Crystal & Symmetry & Case & Method & Work function [eV] \\
\hline
Ti4FeN2 & Cmcm & (010) surface & ML-r2SCAN meta-GGA & 3.4 \\